In place of calculations or measurements, all entries below give a machine-learned model's estimate of what the named method would yield. Some random noise has been added.

If you need the interstitial-to-cluster binding energy for the Cu_i defect added to a vacancy decorated with four Al on adjacent substitutional sites in germanium (remark: all defects neutral), surrogate HSE06 gives 1.63 eV.
With the surrogate HSE06 functional, the total binding energy for a monovacancy with two N and two Be substituted in its first shell in Si (remark: all defects neutral) works out to 7.9 eV.
The surrogate HSE06 functional places the complex binding energy (sum of the two neutral formation energies minus that of the neutral pair) for a single Ti interstitial adjacent to a substitutional Zr atom in Ge (Fd-3m) at 2.0 eV.
Note on a defect pair in silicon with one Y atom in place of a host Si atom next to a single vacancy: binding energy (energy released when two neutral defects form a neutral pair) with surrogate HSE06 is 3.8 eV.
Density functional theory with surrogate HSE06 puts the pairwise binding energy for one Ni atom in an interstitial position next to H substituting for Ge in SiGe (F-43m) (remark: all defects neutral) at 2.9 eV.
Next is Si with the Ta-on-Si substitution sitting right next to Ta occupying one Si site, where surrogate HSE06 puts the pair stabilization energy (energy saved by combining two neutral defects into a neutral complex) at about 2.5 eV.
Within the surrogate HSE06 approximation, the pairing energy (isolated neutral defects minus neutral pair, positive if bound) for the 1NN complex of In on a host lattice site with an extra vanadium atom between lattice sites in Si takes the value 1.47 eV.
If surrogate HSE06 is used for a complex of Sc substituting for Ge and an extra Ru atom between lattice sites at nearest-neighbour separation in SiGe (F-43m), the resulting pairing energy (isolated neutral defects minus neutral pair, positive if bound) is 2.29 eV.
For the 1NN complex of Al on the Ge sublattice with Al substituting for Ge in SiGe, ordered as zinc blende (the real alloy is random), the pair dissociation energy (energy needed to split the neutral pair into isolated neutral defects) expected from surrogate HSE06 is 0.22 eV.
For SiGe containing Ba at a site normally held by Si and the Al_Si substitutional defect as nearest neighbours, we find the surrogate HSE06 complex binding energy (sum of the two neutral formation energies minus that of the neutral pair) to be 0.6 eV.
For the association energy (energy released on pairing, with all species neutral) of substitutional Cd on the Ge site with the F_i defect as its nearest neighbour in SiGe, surrogate HSE06 yields 1.7 eV.
For the interstitial binding energy (relative to the existing neutral cluster and a distant neutral interstitial, positive if bound) for one Zn atom in an interstitial position trapped by the Ge3V complex in Si (Fd-3m), the surrogate HSE06 value is 4.8 eV.
In the case of interstitial Li and an extra Na atom between lattice sites on neighbouring sites in Ge (Fd-3m), the pair stabilization energy (energy saved by combining two neutral defects into a neutral complex) from surrogate HSE06 is 0.7 eV.
Question: For Ru occupying one Si site and Li on the Si sublattice side by side in SiGe (F-43m), what is the neutral-state binding energy in surrogate HSE06? Answer: 0.6 eV.
The short answer is that the surrogate HSE06 defect-defect binding energy for Ta on the Si sublattice and the Mo_Si substitutional defect in adjacent positions in the Si (Fd-3m) lattice (remark: all defects neutral) is 3.1 eV.
Q: What is the surrogate HSE06 capture energy (drop in energy on adding one neutral interstitial to the neutral cluster) for interstitial S added to a complex of one vacancy and four Mg on adjoining lattice sites in Si (Fd-3m)? A: 4.54 eV.
We report the surrogate HSE06 incremental interstitial binding energy for a monovacancy with one Ge substituted in its first shell in silicon with the Al_i defect attached (remark: all defects neutral) as about 6.10 eV.
